{"formula": "Ca₁₆Ta₄MnSn₄Mo", "sg": "#47", "xc": "ML-r2SCAN meta-GGA", "rms Fermi velocity [×10⁵ m/s]": 2.46}
{"formula": "Ba₁₂Nb₅InSi₉", "sg": "#131", "xc": "ML-r2SCAN meta-GGA", "rms Fermi velocity [×10⁵ m/s]": 1.97}
{"formula": "Ta₂NiGe", "sg": "#11", "xc": "ML-r2SCAN meta-GGA", "rms Fermi velocity [×10⁵ m/s]": 3.57}
{"formula": "BaLaSi", "sg": "#129", "xc": "ML-r2SCAN meta-GGA", "rms Fermi velocity [×10⁵ m/s]": 3.26}
{"formula": "Co₂IrZnB", "sg": "#123", "xc": "ML-r2SCAN meta-GGA", "rms Fermi velocity [×10⁵ m/s]": 2.48}
{"formula": "ZrNiRhIn", "sg": "F-43m", "xc": "ML-r2SCAN meta-GGA", "rms Fermi velocity [×10⁵ m/s]": 3.01}
{"formula": "Y₆In₂Cu₃Ni", "sg": "#65", "xc": "ML-r2SCAN meta-GGA", "rms Fermi velocity [×10⁵ m/s]": 3.95}
{"formula": "Ti₁₀Al₃As₃", "sg": "#189", "xc": "ML-r2SCAN meta-GGA", "rms Fermi velocity [×10⁵ m/s]": 2.31}
{"formula": "FeRuO₃", "sg": "#87", "xc": "ML-r2SCAN meta-GGA", "rms Fermi velocity [×10⁵ m/s]": 1.43}
{"formula": "Y₅ZnIn₂", "sg": "#139", "xc": "ML-r2SCAN meta-GGA", "rms Fermi velocity [×10⁵ m/s]": 3.01}
{"formula": "MgNiIn2", "sg": "Cmcm", "xc": "ML-r2SCAN meta-GGA", "rms Fermi velocity [×10⁵ m/s]": 7.83}
{"formula": "Mg₃Pd₁₂Sb", "sg": "#123", "xc": "ML-r2SCAN meta-GGA", "rms Fermi velocity [×10⁵ m/s]": 3.19}
{"formula": "Ca₆Al₂Ru", "sg": "#71", "xc": "ML-r2SCAN meta-GGA", "rms Fermi velocity [×10⁵ m/s]": 3.01}
{"formula": "Sr3MgCo", "sg": "Pm-3m", "xc": "ML-r2SCAN meta-GGA", "rms Fermi velocity [×10⁵ m/s]": 3.53}
{"formula": "Y₃V₄InSn₃", "sg": "#44", "xc": "ML-r2SCAN meta-GGA", "rms Fermi velocity [×10⁵ m/s]": 1.92}
{"formula": "YNb₃In₂C₂", "sg": "#156", "xc": "ML-r2SCAN meta-GGA", "rms Fermi velocity [×10⁵ m/s]": 3.80}